Rough figures, taken from calculations and perturbed at random

Compound & Symmetry & Case & Theory & E(+2/-1) − E_VBM [eV] \\
\hline
monoclinic HfO2 & P21/c & nitrogen at an oxygen site beside a Ba_Hf substitution & approximate HSE06 & 1.54 \\